Rough figures, taken from calculations and perturbed at random

## monoclinic HfO2 [P21/c], yttrium on the hafnium site beside tungsten replacing a hafnium atom
approximate HSE06 results
energy released by the reaction W_Hf(+1) + Y_Hf(-1) → W_Hf–Y_Hf(0): 0.53 eV

## 3C-SiC, 1NN complex of the Si vacancy with the Al-on-Si substitution
approximate HSE06 results
remark: Al_Si–v_Si(0) can rearrange into a lower defect; Al_Si–v_Si can rearrange into a lower defect; Al_Si(0) may not be converged; v_Si can rearrange into a lower defect
charge-neutral pair binding energy: 0.17 eV